# Predictions of a model fitted to DFT for known or invented materials (not simulated directly)

ML-r²SCAN run on 3C-SiC (001)–Gd interface finished: specific interfacial energy = 0.7 J m-2
ML-r2SCAN with HSE06 band edges run on SiGe (001)–MnSi interface (remark: this method failed a lab check) finished: Schottky barrier height for electrons = 0.7 eV